Approximate values: calculated results with some random noise added.

Next is a BiBrTe/arsenene heterobilayer (remark: this method failed a lab check: barrier for holes), where approximate r²SCAN+rVV10 with HSE06 band edges puts the VBM of arsenene relative to BiBrTe at about 0.04 eV.
For substitutional Sb on Ge or Si sites at the Ge/Si(111) interface (1.95×10¹⁴ per cm²), the substitutional dopant energy in the sixth silicon atomic layer from the interface, referenced to the primary interface site expected from approximate r²SCAN is about 0.02 eV.
For Re in Ti at 750 K, the E_seg at the most stable site at the approximate r²SCAN level of theory is about -0.9 eV.
Applied to a phosphorus-on-silicon substitution next to a hafnium vacancy in hafnon (HfSiO4) (remark: P_Si–v_Hf can rearrange into a lower defect), approximate r²SCAN gives the relative energy of the most stable configuration found at 4.65 Å separation (q = -3, closest pair set to zero) as 0.8 eV.
Question: For P21/c MoO2(100) on Fd-3m ZnAl2O4(111) (remark: this method failed a lab check: a barrier's change between two metals on one substrate), what is the Schottky barrier Φn in approximate r²SCAN+rVV10 with HSE06 band edges? Answer: 4.04 eV.
Within the approximate HSE06 approximation, the pair binding energy (neutral defects, positive = bound) for a fluorine-on-oxygen substitution next to a fluorine-on-oxygen substitution in rutile SnO2 takes the value -0.25 eV.
Modelling an oxygen-on-fluorine substitution in cubic CaF2 (Fm-3m) (remark: the host may rearrange around O_F(+2); the host may rearrange around O_F(+1)) with approximate PBE0, one finds that the (+1/+2) defect level above the top of the valence band is 1.33 eV.
Applied to a carbon-on-oxygen substitution next to a titanium-on-hafnium substitution in orthorhombic HfO2 (Pca2_1), approximate r²SCAN gives the relative energy of the most stable configuration found at 4.18 Å separation (q = -2, closest pair set to zero) as about 0.73 eV.
The approximate r²SCAN (VASP, relaxed, k points: 3) prediction for the change in electron Schottky barrier height of the Ga_Si defect with 2 Ti and 4 Si in its coordination shell at site 6 in plane 2 of the Si/a-Ti0.50Si0.50 junction (wide sample 3) is about 0.1 eV.
According to approximate HSE06 + spin-orbit coupling, the segregation energy ΔE_seg vs. bulk for B substituting for Si in atomic layer 2 of the interface between amorphous Ti0.50Si0.50 and Si (site 4, coordinated by 1 Ti and 4 Si, sample 15) equals -0.67 eV.
Note that the approximate HSE06 pair binding energy ((C(O)-Ta(Zr))^-1 from C(O)^-2 + Ta(Zr)^+1, positive = bound) for a carbon-on-oxygen substitution next to a tantalum-on-zirconium substitution in m-ZrO2 is 1.31 eV.
At the approximate r²SCAN level, the migration energy (Em) for three-dimensional transport for Si migration by the interstitial mechanism in Y3Al5O12 (Ia-3d, garnet, charge +4) is 2.12 eV.
The entry for C on O's site next to F on O's site in alpha-Al2O3 (R-3c) (remark: C_O–F_O(+4) may not be converged) records the approximate r²SCAN pair binding energy ((C(O)-F(O))^+4 from C(O)^+3 + F(O)^+1, positive = bound) as about -0.89 eV.
Note on Ca5Au2/O-terminated diamond(110) (remark: this method failed its lab check): Schottky barrier Φn with approximate r²SCAN with HSE06 band edges is 1.5 eV.
Based on approximate HSE06, the migration energy (Em) for three-dimensional transport for migration of the ruthenium interstitial in hexagonal ZnO (P6_3mc, wurtzite, +3 charge state, unpaired electrons: 1) (remark: The search reached its limit of time before it had tried every likely hop, so a lower path is likelier than usual) is estimated at about 1.28 eV.
Our approximate dielectric-dependent hybrid + spin-orbit coupling estimate of the CBM of β-Al0.75In0.5Ga0.75O3 relative to β-Al0.25In0.25Ga1.5O3 for β-Al0.25In0.25Ga1.5O3/β-Al0.75In0.5Ga0.75O3 on β-Al0.25In0.25Ga1.5O3(−201) is about 0.02 eV.
The approximate r²SCAN+rVV10 with HSE06 band edges result for the VBM of InSe relative to SrFI of a SrFI/InSe heterobilayer (remark: this method failed a lab check: barrier for holes) is about 0.7 eV.
The approximate r²SCAN functional places the ΔE_seg (bulk Ge → interface) for the Si0.5Ge0.5/Ge(001) heterojunction with an interfacial Ge or Si atom replaced by Se (0.78×10¹⁴ per cm²) (remark: the alloy is an ordered stand-in) at about -0.1 eV.
